ML estimates for known or invented materials (not first-principles results):

* P solute in Al at 550 K: ML-r2SCAN meta-GGA GB segregation free energy -0.59 eV
* Ba1 N2 Zr1 in P4/nmm, No. 129, substitutional potassium impurity at the barium site: ML-DD-RSH-CAM (remark: further charges may be stable) ε(0/-) − E_v 0.20 eV
* indium antimonide/HgCdSe (Hg fraction 0.3125), coherently strained to (001)-oriented Hg0.1875Mg0.8125Se: ML-HSE06 with spin–orbit coupling (remark: this method failed a lab check) band offset CBM(Hg0.3125Cd0.6875Se) − CBM(InSb) -0.76 eV
* yttrium monosilicide/aluminum phosphide (001): ML-r2SCAN meta-GGA interface energy -0.06 J m⁻²